In place of calculations or measurements, all entries below give a machine-learned model's estimate of what the named method would yield. Some random noise has been added.

Estimated energy of segregation (dopant at the optimal interface site minus dopant in the semiconductor) for Yb<sub>3</sub>Ge<sub>5</sub> on Si(111) with an interstitial Nb atom at the interface (remark: an idealized interface) (ML-estimated r²SCAN): about -0.7 eV.
Entry for the complex formed by a Co substitutional and a Ga substitutional (CoSi–GaSi) in diamond cubic Si (Fd-3m): ML-estimated HSE06 binding energy Eb (neutral defects, isolated defects minus complex) = about 0.3 eV.
Result for the Zn_i defect placed at the Ti<sub>3</sub>Pt<sub>5</sub>-on-Si(111) interface (remark: an idealized interface), ML-estimated r²SCAN level, dopant segregation energy (positive if the dopant prefers the semiconductor interior to every interface site): -2.5 eV.
For the Ir (fcc)/Si(110) interface with Sn on a host lattice site (remark: an idealized interface), ML-estimated r²SCAN gives the interfacial dopant segregation energy as -0.2 eV.
Question: For Be at a site normally held by Si placed at the YAs-on-SiGe(001) interface (remark: an idealized interface), what is the interface segregation energy (referenced to the dopant inside the semiconductor, negative if the best interface site attracts it) in ML-estimated r²SCAN? Answer: -1.9 eV.
Note on RuAl(110) deposited over 7.8e14 C atoms per square centimetre on α-MoB-structured MoB(112) (remark: not checked against measurements): relaxed work of separation (cost per unit area of detaching the film, with the impurity on the more favourable face) with ML-estimated r²SCAN is 3.8 J/m².
The ML-estimated r²SCAN interface segregation energy (lowest-energy interface site minus semiconductor bulk site) for the a-Ta<sub>0.9</sub>Nb<sub>0.1</sub>O<sub>2.5</sub>/Si(001) heterointerface hosting Se occupying one Si site (remark: an idealized interface; a learned potential made the glass) is -1.43 eV.
The ML-estimated HSE06 number for the interstitial binding energy (relative to the existing neutral cluster and a distant neutral interstitial, positive if bound) of a monovacancy with four Zn substituted in its first shell in diamond-cubic Ge (Fd-3m) after capturing the Ru interstitial is about 2.10 eV.
The ML-estimated r2SCAN+rVV10 value of the work of separation after relaxation for Hf(0001) bonded to HfO<sub>2</sub>(111) (baddeleyite type) with H impurities at 4.1e14 cm⁻² in between (remark: this method failed a lab check: a work of adhesion's change between two substrates) is about 2.0 J/m².
The short answer is that the ML-estimated HSE06 complex binding energy (neutral pair from neutral constituents, energy released on pairing) for Ga on Si's site next to In on Si's site in Si2N2O (Cmc21) is 0.6 eV.
